| formula | space group | system | theory | result |
|---|---|---|---|---|
| Hf3Ge2 on AlN(000-1) | - | - | ML-r²SCAN | specific interfacial energy 2.17 J m-2 |
| Cr3Ga on InAlAs2(110) | - | - | ML-r²SCAN | specific interfacial energy 1.65 J m-2 |
| AlZn2O2N (11-20) | P3m1, trigonal | - | ML-r²SCAN | specific surface energy 1.68 J m-2 |
| K4MgI6 | Im-3m | (110) surface | ML-r2SCAN+rVV10 | IP 5.52 eV |